EuZrTaRh3 in Cm by ML-r2SCAN meta-GGA => resistivity ρ at 300 K 42.1 μΩ·cm
tantalum-titanium-hafnium glass (82 at.% Ta, 9 at.% Ti and 9 at.% Hf) by ML-r2SCAN meta-GGA (remark: a learned potential made the glass) => energy of formation ΔE_f 0.18 eV per atom